| compound | space group | theory | remark | result |
|---|---|---|---|---|
| Ta2AlC–indium arsenide (001) interface | - | ML-r²SCAN with HSE06 band edges | this method failed a lab check | Schottky barrier height for electrons -0.52 eV |
| CuGaGe2P4 | I-4 | ML-r2SCAN meta-GGA | - | ε_inf 12.7 |
| TlAgMgZnTe4 | I-4 | ML-r2SCAN meta-GGA | - | formation energy -0.48 eV per atom |
| Ca2Ir3ZnPt4 | P-4m2 | ML-r2SCAN meta-GGA | - | Drude plasma frequency 3.36 eV |